In place of calculations or measurements, all entries below give a machine-learned model's estimate of what the named method would yield. Some random noise has been added.

Here the neutral complex binding energy for Cr at an interstitial site and the B vacancy side by side in zinc-blende BAs is given by ML-predicted HSE06 as about 3.0 eV.
Modelling a defect pair in Si3N4 (P63/m) with interstitial Pt next to Zr substituting for Si with ML-predicted HSE06, one finds that the association energy (energy released on pairing, with all species neutral) is about 0.89 eV.
The ML-predicted HSE06 result for the binding energy (energy released when two neutral defects form a neutral pair) of a defect pair in ZnSe (F-43m) with one Co atom in an interstitial position next to one Mn atom in an interstitial position is about 1.50 eV.
If ML-predicted HSE06 is used for InGaZnO4 containing a vacant Zn site and substitutional Br on the O site as nearest neighbours, the resulting neutral-state binding energy is 4.5 eV.
System: the first-neighbour pair formed by one Sr atom in place of a host Ga atom and Ag substituting for Ga in crystalline InGaZnO4, with Ga and Zn ordered in rows; functional: ML-predicted HSE06; pair binding strength (energy by which the neutral pair lies below its separate neutral constituents): 0.7 eV.
The ML-predicted HSE06 number for the pair dissociation energy (energy needed to split the neutral pair into isolated neutral defects) of As substituting for Ti in the first coordination shell of the vanadium interstitial in tetragonal SrTiO3 is 1.59 eV.
Using ML-predicted HSE06, we find that the neutral-pair binding energy for Ca occupying one In site in the first coordination shell of the Ti_i defect in zinc-blende InP is 2.23 eV.
